Machine-learning estimates, not calculations

Q: What does surrogate r2SCAN+rVV10 give for tetragonal MnPd(110) on a cubic KZnF<sub>3</sub>(110) substrate (remark: this method failed a lab check: work of separation)?
A: The separation work is 0.97 J/m².

Q: What does surrogate r2SCAN+rVV10 give for γ′-Cu<sub>3</sub>Al(100) on a hexagonal ZrNi<sub>3</sub>(0001) substrate?
A: The separation work is 4.05 J/m².

Q: What does surrogate r2SCAN+rVV10 give for rhombohedral TlBiS<sub>2</sub>(0001) on a cubic RbBr(100) substrate?
A: The separation work is 0.18 J/m².

Task: estimate the surrogate r2SCAN+rVV10 result for tetragonal NbP(101) on a tetragonal Ba<sub>2</sub>TiSi<sub>2</sub>O<sub>8</sub>(110) substrate (remark: this method failed a lab check: work of separation).
Answer: separation work 1.62 J/m²

Task: estimate the surrogate r2SCAN+rVV10 result for I4/mcm CoSn2(101) on P63/mmc V2AlC(10-10).
Answer: separation work 1.86 J/m²

Q: What does surrogate r2SCAN+rVV10 give for D03 LaMg<sub>3</sub>(110) on a rhombohedral InF<sub>3</sub>(10-14) substrate (remark: this method failed a lab check: work of separation)?
A: The separation work is 4.51 J/m².

Q: What does surrogate r2SCAN+rVV10 give for a Sr(111)/Co-terminated CoSi(111) (FeSi structure) stack (remark: this method has passed no lab check, and failed one on pairs that react)?
A: The ideal work of separation (W<sub>sep</sub>) is 2.17 J/m².

Task: estimate the surrogate r2SCAN+rVV10 result for a Tl(0001)/ZrSi(111) (FeB structure) stack (remark: this method has passed no lab check, and failed one on pairs that react).
Answer: ideal work of separation (W<sub>sep</sub>) 1.38 J/m²